Rough figures, taken from calculations and perturbed at random

Formula & Space group & System & Method & Ε(0/-1) above the valence band maximum [eV] \\
\hline
monoclinic HfO2 & P21/c & nearest-neighbour configuration of one C atom in place of a host O atom and substitutional La on the Hf site & approximate HSE06 & 3.47 \\